Machine-learning estimates, not calculations

cubic Ir(111) on a tetragonal CdSnAs₂(110) substrate by ML-estimated r²SCAN+rVV10 (remark: this method failed a lab check: work of separation) -> work of interfacial separation 2.68 J/m2
tetragonal Pd₄Se(110) on a hexagonal WC(101̄1) substrate by ML-estimated r²SCAN+rVV10 -> work of interfacial separation 4.37 J/m2
P4/mmm Sr2Nb5O9(001) on Fm-3m LiF(100) by ML-estimated r²SCAN+rVV10 (remark: this method failed a lab check: work of separation) -> work of interfacial separation 0.99 J/m2
P-62m Pt2Ge(11-21) on Pmc21 ScAlN2(100) [wurtzite (11-20)] by ML-estimated r²SCAN+rVV10 (remark: this method failed a lab check: work of separation) -> work of interfacial separation 2.1 J/m2
Fd-3m LiZn(100) on P4/mmm CoPt(001) by ML-estimated r²SCAN+rVV10 -> work of interfacial separation 3.28 J/m2
hexagonal HfB₂(101̄1) on a chalcopyrite CuAlTe₂(110) substrate by ML-estimated r²SCAN+rVV10 (remark: this method failed a lab check: work of separation) -> work of interfacial separation 1.53 J/m2
R-3m PtCoO2(01-12) on I4/mcm W2B(101) by ML-estimated r²SCAN+rVV10 -> work of interfacial separation 3.41 J/m2
I4/mcm Nb5Ge3(110) on Pm-3n V3Sb(100) by ML-estimated r²SCAN+rVV10 -> work of interfacial separation 4.13 J/m2
Rh(001) on a Ti-terminated Ti₃AlC₂(0001) substrate by ML-estimated r²SCAN+rVV10 (remark: this method has passed no lab check, and failed one on pairs that react) -> work of separation (WoS) 6.29 J/m2
Pnma BiCuS2(001) on I4/m Ba2CaWO6(110) by ML-estimated r²SCAN+rVV10 -> work of interfacial separation 0.92 J/m2
β′-TaRu(101) on a fcc Cu(111) substrate by ML-estimated r²SCAN+rVV10 -> work of interfacial separation 3.99 J/m2
B1 KI(100) on a hexagonal AgCoO₂(0001) substrate by ML-estimated r²SCAN+rVV10 -> work of interfacial separation 0.75 J/m2
R-3m CdCl2(0001) on R-3m TlErS2(0001) by ML-estimated r²SCAN+rVV10 -> work of interfacial separation 0.18 J/m2
Hf(0001) on a Si-terminated Mo₅Si₃(110) substrate by ML-estimated r²SCAN+rVV10 (remark: this method has passed no lab check, and failed one on pairs that react) -> work of separation (WoS) 3.72 J/m2
hexagonal CuScO₂(112̄2) on a cubic AlP(110) substrate by ML-estimated r²SCAN+rVV10 -> work of interfacial separation 1.66 J/m2
α-Al(111) on a tetragonal LaCuOSe(101) substrate by ML-estimated r²SCAN+rVV10 (remark: this method failed a lab check: work of separation) -> work of interfacial separation 1.14 J/m2
stannite Cu₂CdSnTe₄(001) on a δ-ZnCl₂(010) substrate by ML-estimated r²SCAN+rVV10 -> work of interfacial separation 0.53 J/m2
cubic Rb₂S(111) on a tetragonal Sr₂TiO₄(001) substrate by ML-estimated r²SCAN+rVV10 -> work of interfacial separation 0.27 J/m2
tetragonal CuInSe₂(110) on an InSe(0001) (P6̄m2) substrate by ML-estimated r²SCAN+rVV10 -> work of interfacial separation 0.18 J/m2
Ag(111) on a CaMoO₄(001) substrate by ML-estimated r²SCAN+rVV10 (remark: this method failed a lab check: a work of adhesion's change between two substrates) -> work of separation (WoS) 0.5 J/m2
cubic YSb(100) on a cubic HfRu(100) substrate by ML-estimated r²SCAN+rVV10 -> work of interfacial separation 2.72 J/m2
Pm-3m Sr3SnO(100) on P-62m TaN(10-11) by ML-estimated r²SCAN+rVV10 -> work of interfacial separation 2.03 J/m2
P4/nmm Bi2OS2(001) on R-3m RbNdS2(10-11) by ML-estimated r²SCAN+rVV10 -> work of interfacial separation 0.28 J/m2
L12 CuAu₃(110) on a cubic SiC₂N₄(100) substrate by ML-estimated r²SCAN+rVV10 (remark: this method failed a lab check: work of separation) -> work of interfacial separation 0.87 J/m2
L12 NbIr₃(111) on an orthorhombic LaCrO₃(110) substrate by ML-estimated r²SCAN+rVV10 (remark: this method failed a lab check: work of separation) -> work of interfacial separation 2.1 J/m2
Pmn21 Cu2ZnSiS4(110) on I41/amd YPO4(110) by ML-estimated r²SCAN+rVV10 -> work of interfacial separation 0.67 J/m2
tetragonal Ti₅Te₄(110) on a β-Ta₂N(101̄0) substrate by ML-estimated r²SCAN+rVV10 -> work of interfacial separation 2.26 J/m2
hexagonal NbB₂(0001) on a L12 HfIr₃(111) substrate by ML-estimated r²SCAN+rVV10 -> work of interfacial separation 5.67 J/m2
NiAs-type RhTe(101̄1) on an AlB2-type YSi₂(101̄0) substrate by ML-estimated r²SCAN+rVV10 -> work of interfacial separation 2.36 J/m2
P63/mmc Ti(0001) on P63/m PrBr3(10-10) by ML-estimated r²SCAN+rVV10 (remark: this method failed a lab check: work of separation) -> work of interfacial separation 1 J/m2
cubic La(111) on a L12 ThRh₃(111) substrate by ML-estimated r²SCAN+rVV10 -> work of interfacial separation 3.24 J/m2
I4/m Nb4N5(100) on I4/mmm Sr4P2O(101) by ML-estimated r²SCAN+rVV10 (remark: this method failed a lab check: work of separation) -> work of interfacial separation 1.42 J/m2